Output of a DFT surrogate for known or invented materials (not first-principles results):

According to ML-r²SCAN, the N-terminated diamond (111)–YSi interface has a γ_int of 3.85 J m-2.
According to ML-r²SCAN, the AlGaSb2 (001)–Co interface has a γ_int of 1.56 J m-2.
At the ML-r²SCAN level, the H-terminated diamond (001)–VIr3 interface shows a γ_int of 3.01 J m-2.
According to ML-r²SCAN, the BAs (001)–Hf3Rh5 interface has a γ_int of 1.00 J m-2.
At the ML-r²SCAN level, Zr5Pb3 on AlGaN2(000-1) shows a γ_int of 0.35 J m-2.
At the ML-r²SCAN level, the Ge (111)–YSn3 interface shows a γ_int of 0.13 J m-2.
According to ML-r²SCAN, the AlGaN2 (000-1)–PtGe interface has a γ_int of 1.82 J m-2.
At the ML-r²SCAN level, the diamond (001)–AuSn interface shows a γ_int of 4.38 J m-2.
At the ML-r²SCAN level, the Ge (110)–TiCu2Al interface shows a γ_int of 0.89 J m-2.
At the ML-r²SCAN level, the c-BN (001)–Mo3Os interface shows a γ_int of 4.08 J m-2.
At the ML-r²SCAN level, MgGa2 on InAlAs2(001) shows a γ_int of 0.27 J m-2.
According to ML-r²SCAN, the Ge (110)–V interface has a γ_int of 0.32 J m-2.
At the ML-r²SCAN level, the CdSe (000-1)–YSi interface shows a γ_int of -1.38 J m-2.
According to ML-r²SCAN, the Si (001)–Pd5In3 interface has a γ_int of 0.38 J m-2.
According to ML-r²SCAN, the Ge (001)–YPt3 interface has a γ_int of 0.02 J m-2.
At the ML-r²SCAN level, the Ge (001)–HfNi2Si2 interface shows a γ_int of 1.21 J m-2.
At the ML-r²SCAN level, the InP (001)–Y2Au interface shows a γ_int of -1.67 J m-2.
According to ML-r²SCAN, the CdSe (10-10)–PdBi2 interface has a γ_int of 0.48 J m-2.
According to ML-r²SCAN, Nb3Ir on N-terminated diamond(110) has a γ_int of 5.00 J m-2.
According to ML-r²SCAN, ScRh3 on diamond(110) has a γ_int of 3.74 J m-2.
At the ML-r²SCAN level, La on AlGaAs2(001) shows a γ_int of -3.35 J m-2.
According to ML-r²SCAN, the Si (110)–GdB6 interface has a γ_int of 1.34 J m-2.
At the ML-r²SCAN level, the β-Ga2O3 (-201)–PtIn2 interface shows a γ_int of 1.32 J m-2.
At the ML-r²SCAN level, the InAlAs2 (110)–NbNi3 interface shows a γ_int of 0.93 J m-2.
According to ML-r²SCAN, the GaSb (110)–ScB12 interface has a γ_int of 1.41 J m-2.
At the ML-r²SCAN level, the Si (110)–V2C interface shows a γ_int of 1.28 J m-2.
At the ML-r²SCAN level, the Cd2SeTe (001)–WB interface shows a γ_int of 1.90 J m-2.
According to ML-r²SCAN, the InP (110)–LaSn3 interface has a γ_int of 0.11 J m-2.
According to ML-r²SCAN, the InGaP2 (001)–Ni2In interface has a γ_int of 0.03 J m-2.
At the ML-r²SCAN level, Zr2Ni on In2AsP(110) shows a γ_int of -0.87 J m-2.
According to ML-r²SCAN, AuSb2 on O-terminated diamond(110) has a γ_int of 1.90 J m-2.
According to ML-r²SCAN, the ZnS (110)–Ag3Sb interface has a γ_int of 0.76 J m-2.